{"compound": "Zr2Fe9Ir3Ru2", "space_group": "P1, #1", "method": "ML-r²SCAN", "small-sphere absorption in water over the 400–700 nm range [μm²/μm³]": 10.7}
{"compound": "Sc8CoGa2", "space_group": "C2/m, #12", "method": "ML-r²SCAN", "reflectance at 633 nm [%]": 51.9}
{"compound": "NaTmCu3O7", "space_group": "Amm2, #38", "method": "ML-r2SCAN+U", "phonon band centre [1/cm]": 353}
{"compound": "Cd2SiTe4", "space_group": "I-4", "system": "Si vacancy, in the growth that favours it most", "method": "ML-r2SCAN with HSE06 band edges", "remark": "further charges may be stable", "charge-state -1 formation energy (EF at the VB maximum) [eV]": 2.95}
{"compound": "Sr2Mn6Cu2IrO16", "space_group": "P21", "method": "ML-r²SCAN", "largest local moment [μB]": 3.18}
{"compound": "La4YLu2ScO12", "space_group": "C2/c", "method": "ML-r2SCAN shifted to the HSE06 gap", "long-wavelength index of refraction": 2.00}
{"compound": "HfNi3", "space_group": "Pmmn, #59", "method": "ML-r2SCAN+rVV10", "density [g/cc]": 11.8}
{"compound": "Y3RuIr2In2Sn", "space_group": "Amm2, #38", "method": "ML-r²SCAN", "elastic modulus c33 [GPa]": 158}